Machine-learning estimates, not calculations

We ran surrogate r2SCAN on the +1 state of Nb_Si–V_Si pair in SiC (4H) and found that its rate-limiting migration barrier is 5.1 eV.